Machine-learning estimates, not calculations

zinc-blende SiGe, Zn_{Ge}–O_{i}, ordered arrangement of the alloy atoms by ML-HSE06 -> binding energy (> 0 is attractive) for neutral pair from neutral constituents 0.26 eV
alpha-quartz germanium dioxide (P3121), B_{Ge}–Cl_{i} by estimated HSE06 -> binding energy (> 0 is attractive) for B_{Ge}⁰ + Cl_{i}⁺ → (B_{Ge}–Cl_{i})⁺ 1.33 eV
Ge (germanium), Bi_{Ge}–Cr_{i} by ML-estimated HSE06 -> binding energy (> 0 is attractive) for Bi_{Ge}⁺ + Cr_{i}⁰ + e⁻ → (Bi_{Ge}–Cr_{i})⁰ 0.21 eV
α-quartz SiO2 (P3221), As on Si's site next to B on Si's site by surrogate HSE06 -> binding energy (> 0 is attractive) for As_{Si}⁺ + B_{Si}⁰ → (As_{Si}–B_{Si})⁺ 0.28 eV
HfZrO4 (Pc), Al on Zr's site next to Si on Zr's site, an ordered alloy by estimated HSE06 -> binding energy (> 0 is attractive) for Al_{Zr}⁻ + Si_{Zr}⁰ → (Al_{Zr}–Si_{Zr})⁻ 0.65 eV
4H-silicon carbide, Al_{Si}–Be_{C} by surrogate HSE06 -> binding energy (> 0 is attractive) for Al_{Si}⁻ + Be_{C}⁺ → (Al_{Si}–Be_{C})⁰ 1.11 eV
GaN (gallium nitride), Fe_{Ga}–Y_{Ga} by ML-HSE06 -> binding energy (> 0 is attractive) for Fe_{Ga}⁻ + Y_{Ga}⁰ → (Fe_{Ga}–Y_{Ga})⁻ 0.13 eV
AlN (aluminum nitride), Mg_{Al}–Na_{Al} by ML-HSE06 -> binding energy (> 0 is attractive) for EF at the VBM 0.49 eV